Calculated results with some random noise added

approximate hybrid DFT (HSE06) run on sapphire (alumina), C at the Al position paired with interstitial H (remark: C_Al–H_i(-2) has rearranged away from the named sites) finished: association energy (positive means attraction) for C(Al)¹⁻ + H(i)¹⁻ → (C(Al)–H(i))²⁻ = 3.81 eV
approximate hybrid DFT (HSE06) run on diamond cubic silicon, vacancy paired with interstitial Li (remark: the atom fills the vacancy) finished: association energy (positive means attraction) for V(Si)¹⁻ + Li(i)¹⁺ → (V(Si)–Li(i))⁰ = 0.87 eV
approximate hybrid DFT (HSE06) run on beta-silicon nitride, P at the Si position paired with Si on the N site (remark: P_Si–Si_N(0) can rearrange into a lower defect; P_Si–Si_N can rearrange into a lower defect) finished: association energy (positive means attraction) for neutral defects = 4.77 eV
approximate hybrid DFT (HSE06) run on beta-gallium oxide, Cl at the O position paired with Hf at the Ga position finished: association energy (positive means attraction) for neutral defects = -0.62 eV
approximate hybrid DFT (HSE06) run on baddeleyite-type hafnium oxide, Ca at the Hf position paired with an O monovacancy (remark: the host may rearrange around Ca_Hf–v_O(+2); a lower state of Ca_Hf–v_O(+2) may be missing; the host may rearrange around Ca_Hf(0)) finished: association energy (positive means attraction) for Ca(Hf)⁰ + V(O)²⁺ → (Ca(Hf)–V(O))²⁺ = 0.57 eV
approximate hybrid DFT (HSE06) run on zinc-blende gallium arsenide (space group F-43m), Cu at the Ga position paired with interstitial H finished: association energy (positive means attraction) for neutral defects = 1.85 eV
approximate hybrid DFT (HSE06) run on HfZrO4 (space group Pc), N on O's site next to Sr on Hf's site, an ordered alloy (remark: the host may rearrange around N_O–Sr_Hf(+6); N_O–Sr_Hf(+6) may not be converged; the host may rearrange around N_O(+5); N_O(+5) may not be converged; the host may rearrange around Sr_Hf(+1)) finished: association energy (positive means attraction) for N(O)⁵⁺ + Sr(Hf)¹⁺ → (N(O)–Sr(Hf))⁶⁺ = 0.56 eV